# Approximate values from a learned model for real and hypothetical materials (not first-principles results)

Mg₁₄AlCrO₁₆ (212) [Pmmm]; ML-r2SCAN+U; ionization energy 2.56 eV
HfSe₂S (001) [P2₁/m]; ML-r2SCAN+rVV10; ionization energy 5.78 eV
Sc7N9 [P4/mmm], (201) surface; ML-r2SCAN; ionization energy 3.48 eV
Si3Ge3B6N2O18 [R32], (10-14) surface; ML-r2SCAN; ionization energy 6.93 eV
Sr₂SmOsO₆ (100) [Fm3̄m]; ML-r2SCAN (remark: 4f levels left out); ionization energy 3.17 eV
PbZrO4 [P-421m], (110) surface; ML-r2SCAN; ionization energy 7.51 eV
Ca2Th2C3 [I213], (100) surface; ML-r2SCAN+rVV10; ionization energy 2.61 eV
K₈Ag₈La₇ScCl₄₀ (112) [P1̄]; ML-r2SCAN; ionization energy 6.30 eV
cubic Mg₂Si (111); ML-r2SCAN; ionization energy 3.32 eV
Zn₇In₇Cu₁₁Si₇As₂₂ (100) [Cmc2₁]; ML-r2SCAN; ionization energy 4.63 eV
Ca₂₁Bi₈Br₁₈ (100) [Fm3̄m]; ML-r2SCAN; ionization energy 4.16 eV
ScGaN2 [Pmc21], (010) surface; ML-r2SCAN; ionization energy 4.50 eV